Formula & Space group & Case & Theory & Formation energy before relaxation [eV] \\
\hline
Sr2VN3 & Cmce & neutral V vacancy, V-rich & ML-r2SCAN & 12.9 \\
V$_5$Si & Cmmm & neutral Si-site vacancy, Si-rich conditions & ML-r2SCAN & 4.24 \\
Zn2V2O7 & C2/c & neutral V vacancy, V-rich & ML-r2SCAN & 16.3 \\
LaPt2Si2 & I4/mmm & neutral La vacancy, La-rich & ML-r2SCAN & 4.76 \\
YAc3N4 & Cm & neutral N vacancy, N-rich & ML-r2SCAN & 2.97 \\
ZnSnP$_2$ & I$\bar{4}$2d & neutral P-site vacancy, P-rich conditions & ML-r2SCAN & 2.57 \\
NbB$_2$ & R$\bar{3}$m & neutral B-site vacancy, B-rich conditions & ML-r2SCAN & 0.71 \\
Sr$_3$GaRhO$_6$ & R$\bar{3}$c & neutral O-site vacancy, O-rich conditions & ML-r2SCAN & 4.98 \\
Rb$_2$BeH$_4$ & Pnma & neutral H-site vacancy, H-rich conditions & ML-r2SCAN & 1.96 \\
SnNbN2 & R-3m & neutral Nb vacancy, Nb-rich & ML-r2SCAN & 5.6 \\
FeN & F$\bar{4}$3m & neutral N-site vacancy, N-rich conditions & ML-r2SCAN & 2.06 \\
Al$_2$Ti$_7$O$_6$ & C2/m & neutral Al-site vacancy, Al-rich conditions & ML-r2SCAN & 3.15 \\
MgCdMoWO8 & Cm & neutral Mg vacancy, Mg-rich & ML-r2SCAN & 10.2 \\
MgV2S6 & P42/mnm & neutral S vacancy, S-rich & ML-r2SCAN & 1.32 \\
Ca$_4$AuZn$_3$ & C2/m & neutral Zn-site vacancy, Zn-rich conditions & ML-r2SCAN & 0.86 \\
ScTaNb$_2$O$_9$ & C2 & neutral O-site vacancy, O-rich conditions & ML-r2SCAN & 6.3 \\